Calculated results with some random noise added

baddeleyite-type HfO2, N interstitial and a single Sn atom replacing Hf on neighbouring sites
functional: approximate HSE06
remark: N_i can rearrange into a lower defect
reaction energy gain for Sn_Hf(0) + N_i(+3) → Sn_Hf–N_i(+3): 0.46 eV

diamond cubic Si, 1NN complex of Ga at a site normally held by Si with a single Se atom replacing Si
functional: approximate HSE06
binding energy evaluated at the conduction band's bottom: 0.72 eV

wurtzite GaN, missing gallium atom beside phosphorus at a nitrogen site
functional: approximate HSE06
remark: P_N–v_Ga can rearrange into a lower defect
binding energy at E_F = the conduction band's bottom: 1.06 eV

wurtzite AlN, C_N-O_N complex
functional: approximate HSE06
binding energy (positive if they attract) (C_N(+1) + O_N(+1) → C_N–O_N(+2)): -0.65 eV